crystal & space group & case & theory & remark & result \\
\hline
(321)-oriented Ba4 Pb1 Sb2 surface & I-42d & - & ML-r²SCAN+rVV10 & - & surface energy 0.63 J/m2 \\
C15 Ge1 Si11 & Imm2 & - & ML-hybrid DFT (HSE06) & - & estimated band gap 2.25 eV \\
As7 I34 Na1 Sn24 Sr4 & Cm & - & ML-HSEsol & - & estimated band gap 0.87 eV \\
AuSn (10-10) (P6$_{3}$/mmc)/titanium dioxide (112) (I4$_{1}$/amd) interface & - & - & ML-r²SCAN+rVV10 & this method failed a lab check & work of separation 0.47 J/m² \\
diplatinum silicide (112) (I4/mmm)/silver gallium sulfide (101) (I-42d) & - & - & ML-r²SCAN+rVV10 with HSE06 band edges & this method failed a lab check & electron barrier 1.11 eV \\
amorphous silicon yttrium titanium oxynitride (Si$_{0.59}$Y$_{0.25}$Ti$_{0.16}$O$_{1.711}$N$_{0.109}$) & - & - & ML-DFT (r2SCAN) & a learned potential made the glass & formation energy -3.04 eV/atom \\
Na1 Rb1 S1 & Pnma & Na_Rb + Rb_Na antisite pair, charge: 0 & ML-r²SCAN+rVV10 & - & energy to exchange two nearby atoms 0.86 eV \\
SrAlSbO & P63mc & - & ML-DFT (r2SCAN) & - & estimated band gap 1.87 eV \\
LiGdScIn3GeO10 & P-1 & - & ML-DFT (r2SCAN) & - & mean electron effective mass 0.39 m_e \\
(130)-oriented C$_{16}$H$_{15}$Br$_{3}$S$_{2}$ surface & Cmcm & - & ML-r²SCAN+rVV10 & - & surface energy 0.11 J/m2 \\
(10-11)-oriented Ag12 Hg1 S6 surface & R-3 & - & an ML model of the study of adsorption in HSE06 (starting from r²SCAN's structures) & - & adsorption energy of H2O by HSE06 -0.31 eV \\
junction between yttrium indium oxide and SrTi$_{0.25}$Sn$_{0.75}$O$_{3}$ (substrate: KNbO$_{3}$(001)) & - & - & an ML model of a dielectric-dependent hybrid + SOC & this method failed a lab check & electron barrier from the first layer into the second -0.13 eV \\